Rough figures, taken from calculations and perturbed at random

{"formula": "polar orthorhombic HfO2", "case": "interstitial C diffusion, q=+4", "xc": "approximate r²SCAN", "migration barrier (along [0 0 1]) [eV]": 0.59}